Estimates for ideal, clean interfaces

estimated r2SCAN+rVV10 predicts that a Ni(111)/Co2Si(101) stack has a separation work of 4.6 J/m2. estimated r2SCAN+rVV10 predicts that a ScGe(001)/YB6(111) stack has a separation work of 1.8 J/m2. estimated r2SCAN+rVV10 predicts that P63/mmc NiAs(10-10) on R-3m PdCoO2(01-12) has a separation work of 1.3 J/m2. estimated r2SCAN+rVV10 gives an In(110)/Ni2In3(01-11) stack a separation work of 1.6 J/m2. estimated r2SCAN+rVV10 gives a NiAl(110)/Nb6C5(11-1) stack a separation work of 2.9 J/m2. estimated r2SCAN+rVV10 predicts that the Pt(111)/GeO2(100) (rutile structure) interface (remark: this method failed a lab check: a work of adhesion's change between two substrates) has an ideal work of separation (W_sep) of 0.5 J/m2. estimated r2SCAN+rVV10 gives Cmce Ga(100) on Pm-3m FeNi3(111) a separation work of 3.4 J/m2. estimated r2SCAN+rVV10 gives Pm-3m PdCu3(100) on Pnma Co2Si(100) a separation work of 3.7 J/m2. estimated r2SCAN+rVV10 predicts that an AlGaN2(110) [wurtzite (10-10)]/KErTe2(10-14) stack has a separation work of 1 J/m2. estimated r2SCAN+rVV10 gives Pnma Cr3C2(001) on P63mc ZnO(11-20) (remark: this method failed a lab check: work of separation) a separation work of 2.8 J/m2. estimated r2SCAN+rVV10 predicts that a Be(10-10)/HoS(100) stack has a separation work of 1.6 J/m2. estimated r2SCAN+rVV10 gives a HfSi2(021)/Ba3W2O9(11-23) stack (remark: this method failed a lab check: work of separation) a separation work of 0.9 J/m2. estimated r2SCAN+rVV10 predicts that the Rh(001)/Mg-ended MgB2(0001) (aluminium diboride structure) interface (remark: this method has passed no lab check, and failed one on pairs that react) has an ideal work of separation (W_sep) of 4.3 J/m2. estimated r2SCAN+rVV10 predicts that a NiB(111)/Ir2P(100) stack has a separation work of 5.3 J/m2. estimated r2SCAN+rVV10 gives Pbcn W2C(101) on P63/mmc Lu(0001) a separation work of 4.6 J/m2. estimated r2SCAN+rVV10 predicts that a BP(100)/Si(111) stack has a separation work of 2.8 J/m2. estimated r2SCAN+rVV10 gives a body-centered cubic W(110)/LiBr(110) stack (remark: this method failed a lab check: work of separation) a separation work of 0.6 J/m2. estimated r2SCAN+rVV10 predicts that a Bi2GeO5(100)/Y3TaO7(010) stack has a separation work of 1.6 J/m2. estimated r2SCAN+rVV10 gives a Re(10-10)/GeS(100) stack (remark: this method failed a lab check: work of separation) a separation work of 2.3 J/m2. estimated r2SCAN+rVV10 gives P21/c MoO2(10-1) on P63/mmc Hf2S(0001) a separation work of 4.6 J/m2. estimated r2SCAN+rVV10 gives R-3m PtCoO2(01-12) on Im-3m Mo(110) a separation work of 4 J/m2. estimated r2SCAN+rVV10 gives P6/mmm SrPd5(0001) on F-43m HfPdSn(100) (remark: this method failed a lab check: work of separation) a separation work of 3.7 J/m2. estimated r2SCAN+rVV10 predicts that a Cu(100)/Ta2B(001) stack has a separation work of 4.3 J/m2. estimated r2SCAN+rVV10 gives a Pd3S(110)/Ta(110) stack a separation work of 4.6 J/m2.